{"compound": "two-layer ZrNb3 slab", "method": "ML-r2SCAN+rVV10", "remark": "this method failed a lab check", "separation work [J m-2]": 0.407}